Estimates, from a fitted model

# ML-estimated maximum zone-centre phonon frequency [cm-1]; ML-estimated rigidity [gigapascals]
K6Ba2Al2Re3F28 is 677 18.5
NaTa(GeO$_{3}$)$_{2}$ is 918 43.4
HNi$_{3}$B$_{7}$O$_{14}$ is 1722 105
Al2C2 is 877 117
NaNiVO$_{4}$ is 879 43.9
LaSeCl (Pnma) is 236 30.2
S$_{4}$Br$_{2}$ is 494 6.0
Na$_{2}$Cu$_{3}$O$_{4}$ is 657 28.5